Machine-learning estimates, not calculations

Crystal & Theory & Ideal work of separation [J/m²] \\
\hline
cubic Na2Se(111) covered by cubic SiC2N4(111) & ML-r2SCAN+rVV10 & 0.94 \\
cubic BaO(100) covered by cubic CeO2(111) & ML-r2SCAN+rVV10 & 0.56 \\